Properties predicted by machine learning for possibly hypothetical materials (not calculations)

Within ML-evGW0, scandium niobate (ScNbO₄) (space group P2/c) is found to have a predicted energy band gap of 5.80 eV. Within ML-DD-r2SCANH, Sr₂MnO₃ (space group Pnma) is found to have a predicted energy band gap of 4.24 eV. Within ML-DFT-HSE06, MgZnSc2O5 (space group P-1) is found to have a predicted energy band gap of 5.10 eV. Within ML-DD-r2SCANH with spin-orbit coupling, La2YSnNO5 (space group Cm) is found to have a predicted energy band gap of 4.39 eV. Within ML-GW (G0W0@r2SCAN), Ag2BeSnS4 (space group I-42m) is found to have a predicted energy band gap of 1.47 eV. Within ML-DFT-HSE06, Na₁₅Ca₂Cd₁₀Pb₃F₄₅ (space group P2₁/m) is found to have a predicted energy band gap of 5.06 eV. BaNi₂₈Cd₂ZnO₃₂ (space group I4/mmm) was studied in ML-DFT-HSE06, where its predicted energy band gap equals 3.69 eV. CaTi2MnBeGeO9 (space group P-1) was studied in ML-DFT-HSE06, where its predicted energy band gap equals 3.23 eV.